Surrogate-model predictions

| crystal | case | method | remark | +2/+1 level, VBM-referenced [eV] |
|---|---|---|---|---|
| baddeleyite-type HfO2 | nearest-neighbour configuration of the Mg-on-Hf substitution and a single Mn interstitial | estimated HSE06 | shallow levels aren't counted | 2.05 |